Rough figures, taken from calculations and perturbed at random

{"compound": "beta-trisilicon tetranitride", "system": "O–C complex (O_{i}–C_{N})", "method": "approximate DFT-HSE06", "transition level above valence band (+1/0) [eV]": 0.94}
{"compound": "h-boron nitride", "system": "Mg–Al complex (Mg_{B}–Al_{B})", "method": "approximate DFT-HSE06", "remark": "Al_B–Mg_B(+1) has rearranged away from the named sites; Al_B–Mg_B(0) has rearranged away from the named sites", "transition level above valence band (+1/0) [eV]": 0.95}
{"compound": "cubic yttrium sesquioxide", "space_group": "Ia-3", "system": "Ge–Al complex (Ge_{Y}–Al_{Y})", "method": "approximate DFT-HSE06", "remark": "the host may rearrange around Al_Y–Ge_Y(+3)", "transition level above valence band (+3/+2) [eV]": 0.3}
{"compound": "beta-Ga2O3", "space_group": "C2/m", "system": "Al on Ga's site next to N on O's site", "method": "approximate DFT-HSE06", "transition level above valence band (0/-1) [eV]": 2.27}